Estimates, from a fitted model

Columns: ML-estimated incompressibility [GPa]; ML-estimated enthalpy of formation ΔH_f [eV per atom]
In₃K₃Te₁₀Ti₂ | 15.9 -0.77
F₆MgSn | 17.0 -3.2
O₄Se₂Si | 38.8 -1.6
Cl₂NiO₆ | 28.1 -0.31
FeReIrC | 333 -0.05
BaBi (Fm3̄m) | 30.5 -1.0
BrMoO₄Tb | 63 -2.6
Fe3Sb2 | 70 -0.04
KSC4N2 | 12.8 0.07
PRuZn (P6₃/mmc) | 146 -0.46
PrAsSe | 79 -1.6
BaFe₂Pd₉ | 142 -0.27
Ca₂Li | 16.0 -0.02
Pb3CaNb2Se9 | 39.2 -0.8
Zn(ClO3)2 | 20.9 -0.42
Cl₂CuI₁₂Te₃ | 12.3 -0.21
Nd₆Te₂₃ | 41.4 -0.9
Sb₂Si | 53 -0.01
Zn₀.₈Mn₀.₂Se | 61 -0.9
GdNbGe | 91 -0.71
Gd₀.₄Ca₀.₆MnO₃ | 182 -2.7
CsIn₂Pd₄ | 58 -0.46
CEr₂Ge₄N₆ | 120 -0.67
CdMn₂O₇Tl | 148 -1.5
Te₀.₀₁S₀.₉₉ | 9.2 -0.01
Li₀.₀₆Hf₂Hg₀.₉₄ | 114 -0.20
NiCo5 | 187 -0.03
NaPb2F5 | 36.6 -2.5
ScCrMo | 150 -0.02
GeNi₂V (Fm3̄m) | 180 -0.33
Ge₃Ni₂ | 135 -0.25
Si5N6 | 256 -1.2